Machine-learning estimates, not calculations

compound, method, work of separation [J/m²]
TiB(101)/TmAu(110), ML-estimated r2SCAN+rVV10, 2.95
PdHg(101)/CuAl(101̄), ML-estimated r2SCAN+rVV10, 2.47